Approximate values: calculated results with some random noise added.

Entry for a vacancy–H defect pair (V_Y–Hᵢ) in cubic Y₂O₃: approximate HSE metastable (2-/-) CTL below the CBM = about 3.70 eV.
Note on the H interstitial in wurtzite BeO (P6₃mc, #186): metastable (0/+) CTL below the CBM with approximate HSE is 3.4 eV.
With approximate HSE, the metastable (2-/-) CTL below the CBM for Y on Al's site next to interstitial O in alpha-Al2O3 (R-3c) (remark: Y_Al–O_i(-2) is lower with its parts further apart) is about 4.15 eV.
Within the approximate HSE approximation, the metastable (3+/4+) CTL below the CBM for a C–Ti defect pair (C_O–Ti_Ga) in monoclinic Ga₂O₃ takes the value about 2.35 eV.
At the approximate HSE level, the metastable (3-/2-) CTL below the CBM for a Ca–vacancy defect pair (Ca_Y–V_Y) in C-type Y₂O₃ is 2.91 eV.
Entry for a C–vacancy defect pair (C_O–V_O) in orthorhombic HfO₂ (Pca2₁, #29) (remark: the host may rearrange around C_O–v_O(+6); C_O–v_O(+6) may not be converged): approximate HSE metastable (5+/6+) CTL below the CBM = 3.15 eV.
For a N–vacancy defect pair (N_Se–V_Se) in zinc-blende ZnSe (F4̄3m, #216), the approximate HSE metastable (0/+) CTL below the CBM is 0.03 eV.
Approximate HSE puts the metastable (-/0) CTL below the CBM for N on O's site next to interstitial H in HfO2 (Pca21) at 0.8 eV.
Note on a Hf–Na defect pair (Hf_Si–Naᵢ) in alpha-quartz SiO₂ (remark: the host may rearrange around Hf_Si–Na_i(-1)): metastable (-/0) CTL below the CBM with approximate HSE is about 2.2 eV.
Density functional theory with approximate HSE puts the metastable (5-/4-) CTL below the CBM for a Mg–W defect pair (Mg_Hf–W_Hf) in monoclinic ordered Hf₀.₅Zr₀.₅O₂ (Pc, #7, chemically ordered alloy) (remark: some electrons of Mg_Hf–W_Hf(-5) may be the host's own; Mg_Hf–W_Hf(-5) may not be converged) at about 0.31 eV.
